Formula & Space group & System & Functional & Remark & Result \\
\hline
Al4CO15SrY4 & Cmmm & - & ML-hybrid DFT (HSE06) & - & electronic dielectric constant 3.5 \\
F11IrRa2Sr2 & I4/mmm & - & ML-r²SCAN+U & - & mh* 27 m₀ \\
Au(001) on Ti2N(111) (anti-rutile structure) & - & - & ML-r²SCAN+rVV10 & this method failed a lab check & work of separation 2.9 J m-2 \\
Ir (100)/single-layer WSSe (Se side down) contact & - & - & ML-r²SCAN+rVV10 & - & Wad (unrelaxed) 1.4 J m-2 \\
LiSmS2 & R-3m & (10-17) surface, from the bulk band edges & ML-hybrid DFT (HSE06) & 4f levels left out & ionization potential (IP) 5.8 eV \\
BaCd in contact with a-HfSiO4 & - & - & ML-DFT (r2SCAN) & a learned potential made the glass & W_sep (unrelaxed) 2.1 J m-2 \\
NaSbO3/LaScO3, strained to SrTiO3 (001) & - & - & an ML model of a dielectric-dependent hybrid + spin-orbit coupling & this method failed a lab check & conduction band offset of LaScO3 with respect to NaSbO3 3.7 eV \\
CoO4Te & P2/m & - & ML-r²SCAN+U & - & mh* 5 m₀ \\
bilayer ErAsSe4 & - & - & ML-r²SCAN+rVV10 & this method failed a lab check & work of separation 0.27 J m-2 \\
AcLiO5Te & C2/c & - & ML-DFT (r2SCAN) & - & electron effective mass m* 0.6 m₀ \\
4H-SiC covered by a-Ge0.6Ba0.4O1.6 & - & - & ML-r²SCAN with hybrid band edges & a learned potential made the glass; this method failed a lab check & conduction band offset of Ge0.6Ba0.4O1.6 with respect to 4H-SiC 0.2 eV \\
GeRu6Ta5 & Immm & - & ML-DFT (r2SCAN) & - & predicted energy band gap 0.0 eV \\
a-Hf0.57Ta0.26Zr0.17O2.13 & - & - & ML-DFT (r2SCAN) & a learned potential made the glass & low-frequency dielectric constant 20 \\
Ru (0001)/α-MoB-structured WB (112) interface & - & - & ML-r²SCAN+rVV10 & this method failed a lab check & work of separation 5.0 J m-2 \\
Ru (0001)/TiO2-terminated cubic perovskite-structured SrTiO3 (001) interface & - & - & ML-r²SCAN+rVV10 & this method failed a lab check & work of separation 1.8 J m-2 \\
CaMg7Ni16O32 & I-42m & - & ML-r²SCAN+U & - & electron effective mass m* 1.8 m₀ \\